triclinic YAg3Se3 [P-1]; ML-r²SCAN with spin–orbit coupling; spin-splitting parameter α of the valence band: 0.000 eV Å